Estimates from a network trained on simulations

Crystal & Symmetry & Method & Result \\
\hline
NiSi2 on top of GaN(0001) & - & ML-r²SCAN & interface energy 1.21 J/m² \\
Co2 Te1 & P4/nmm & ML-optB86b-vdW & predicted band gap 0.00 eV \\